Estimates, from a fitted model

# ML-estimated T_m [K]; ML-estimated energy of formation [eV/atom]; ML-estimated atomic volume [Å³]; ML-estimated incompressibility [GPa]; ML-estimated Debye temperature [kelvins]
BrCl5 189 -0.14 28.7 6.7 142
KSrF$_{3}$ (#221) 1374 -3.68 19.03 43.6 336
cubic Rb₃NdF₆ (No. 225) 1263 -3.49 21.6 31.0 221
RbCu$_{2}$Cl$_{3}$ 534 -1.23 24.9 17.8 163
FePt$_{2}$ 1857 -0.22 14.27 241 290
B$_{18}$H$_{10}$Te$_{2}$ 798 -0.13 11.38 22.1 373
SnIn$_{2}$Ag$_{2}$Se$_{6}$ 991 -0.45 26.6 32.9 169
TaAg 1789 0.16 17.40 164 266